Al₀.₆₈₇₅Ga₀.₃₁₂₅Sb/In₀.₈₁₂₅Al₀.₀₆₂₅Ga₀.₁₂₅As heterostructure, (001) orientation, at the in-plane lattice constant of InP
functional: ML-HSE06 with spin–orbit coupling
remark: this method failed a lab check
conduction band offset Ec(In₀.₈₁₂₅Al₀.₀₆₂₅Ga₀.₁₂₅As) − Ec(Al₀.₆₈₇₅Ga₀.₃₁₂₅Sb): -0.96 eV

GaAs₀.₁₈₇₅P₀.₈₁₂₅/In₀.₁₈₇₅Al₀.₈₁₂₅P heterostructure, (001) orientation, at the in-plane lattice constant of InAs
functional: ML-HSE06 with spin–orbit coupling
remark: this method failed a lab check
conduction band offset Ec(In₀.₁₈₇₅Al₀.₈₁₂₅P) − Ec(GaAs₀.₁₈₇₅P₀.₈₁₂₅): 0.21 eV

Si0.15625Ge0.84375/GaP0.625Sb0.375 on Si0.125Ge0.875(001)
functional: ML-HSE06 with spin–orbit coupling
remark: this method failed a lab check
conduction band offset Ec(GaP₀.₆₂₅Sb₀.₃₇₅) − Ec(Si₀.₁₅₆₂₅Ge₀.₈₄₃₇₅): 0.21 eV

In0.25Ga0.75Sb/In0.0625Al0.9375As0.25Sb0.75 on AlP0.25Sb0.75(001)
functional: ML-HSE06 with spin–orbit coupling
remark: this method failed a lab check
conduction band offset Ec(In₀.₀₆₂₅Al₀.₉₃₇₅As₀.₂₅Sb₀.₇₅) − Ec(In₀.₂₅Ga₀.₇₅Sb): 0.28 eV

AlAs/In₀.₂₅Al₀.₆₈₇₅Ga₀.₀₆₂₅As heterostructure, (110) orientation, at the in-plane lattice constant of In₀.₁₈₇₅Al₀.₁₂₅Ga₀.₆₈₇₅As
functional: ML-HSE06 with spin–orbit coupling
remark: this method failed a lab check
conduction band offset Ec(In₀.₂₅Al₀.₆₈₇₅Ga₀.₀₆₂₅As) − Ec(AlAs): 0.10 eV

Zn0.875Cd0.125Se/Al0.875Ga0.125As on AlAs0.875P0.125(001)
functional: ML-HSE06 with spin–orbit coupling
remark: this method failed a lab check
conduction band offset Ec(Al₀.₈₇₅Ga₀.₁₂₅As) − Ec(Zn₀.₈₇₅Cd₀.₁₂₅Se): 0.31 eV

In₀.₈₁₂₅Ga₀.₁₈₇₅As₀.₅P₀.₅/Zn₀.₈₁₂₅Cd₀.₁₈₇₅S₀.₄₃₇₅Te₀.₅₆₂₅ heterostructure, (001) orientation, at the in-plane lattice constant of Zn₀.₃₁₂₅Cd₀.₆₈₇₅Se
functional: ML-HSE06 with spin–orbit coupling
remark: this method failed a lab check
conduction band offset Ec(Zn₀.₈₁₂₅Cd₀.₁₈₇₅S₀.₄₃₇₅Te₀.₅₆₂₅) − Ec(In₀.₈₁₂₅Ga₀.₁₈₇₅As₀.₅P₀.₅): 0.72 eV

MgS₀.₈₇₅Te₀.₁₂₅/ZnSe heterostructure, (001) orientation, at the in-plane lattice constant of Zn₀.₇₅Cd₀.₂₅Se
functional: ML-HSE06 with spin–orbit coupling
remark: this method failed a lab check
conduction band offset Ec(ZnSe) − Ec(MgS₀.₈₇₅Te₀.₁₂₅): -0.57 eV

Hg₀.₁₂₅Cd₀.₈₇₅S/In₀.₂₅Al₀.₇₅As₀.₃₇₅Sb₀.₆₂₅ heterostructure, (001) orientation, at the in-plane lattice constant of GaSb
functional: ML-HSE06 with spin–orbit coupling
remark: this method failed a lab check
conduction band offset Ec(In₀.₂₅Al₀.₇₅As₀.₃₇₅Sb₀.₆₂₅) − Ec(Hg₀.₁₂₅Cd₀.₈₇₅S): 1.11 eV

In₀.₂₅Al₀.₁₂₅Ga₀.₆₂₅As/AlAs₀.₆₈₇₅P₀.₃₁₂₅ heterostructure, (001) orientation, at the in-plane lattice constant of InP
functional: ML-HSE06 with spin–orbit coupling
remark: this method failed a lab check
conduction band offset Ec(AlAs₀.₆₈₇₅P₀.₃₁₂₅) − Ec(In₀.₂₅Al₀.₁₂₅Ga₀.₆₂₅As): 0.26 eV

AlAs0.5Sb0.5/GaAs0.8125P0.1875 on AlP(001)
functional: ML-HSE06 with spin–orbit coupling
remark: this method failed a lab check
conduction band offset Ec(GaAs₀.₈₁₂₅P₀.₁₈₇₅) − Ec(AlAs₀.₅Sb₀.₅): 0.57 eV

In₀.₁₈₇₅Al₀.₁₂₅Ga₀.₆₈₇₅As/Al₀.₃₁₂₅Ga₀.₆₈₇₅As heterostructure, (110) orientation, at the in-plane lattice constant of GaAs
functional: ML-HSE06 with spin–orbit coupling
remark: this method failed a lab check
conduction band offset Ec(Al₀.₃₁₂₅Ga₀.₆₈₇₅As) − Ec(In₀.₁₈₇₅Al₀.₁₂₅Ga₀.₆₈₇₅As): 0.26 eV